Output of a DFT surrogate for real and hypothetical materials:

## InMoN₃ (#161)
ML-r2SCAN shifted to the HSE06 gap results
theoretical maximum power conversion efficiency of a 0.5 μm thick solar cell from direct absorption: 13.0 %